A fitted model's guesses (not simulated directly)

Compound  Space group  System  Method  Remark  Result
AgMg15O16  I4/mmm, no. 139  Mg_Ag + Ag_Mg antisite pair, charge: 0  ML-r2SCAN+U  -  formation energy of a close antisite pair -0.2 eV
β-Ga1.5Al0.5O3/β-Al0.25In0.25Ga1.5O3 heterojunction, pseudomorphic on β-Al0.25Ga1.75O3(010)  -  -  an ML model of a dielectric-dependent hybrid + spin-orbit coupling  this method failed a lab check  CBO (second layer − the first layer) -0.5 eV
Ba3RaSr2La6O6F18  P4mm  -  ML-r2SCAN, quasi-harmonic to first order  -  r²SCAN orientation-averaged coefficient of linear thermal expansion at room temperature 15 ppm/K
NpOCl3  C2/m, no. 12  -  ML-r2SCAN+rVV10  -  effective mass (holes) 10 m_e